Machine-learning estimates, not calculations

Cr(110) on MoSi-ended Mo3Si(001) (A15 structure) by ML-predicted r2SCAN+rVV10 (remark: this method has passed no lab check, and failed one on pairs that react) → work of separation W_sep 4.57 J m-2
C2/m Ni3Sn4(100) on P63/mmc NiSb(10-10) by ML-predicted r2SCAN+rVV10 → work of separation W_sep 2.48 J m-2
Fe3Al(100) on hexagonal CdS(10-10) by ML-predicted r2SCAN+rVV10 (remark: this method failed a lab check: work of separation) → work of separation W_sep 1.69 J m-2
Co2MnSi(111) on Mo2GaC(0001) by ML-predicted r2SCAN+rVV10 → work of separation W_sep 4.98 J m-2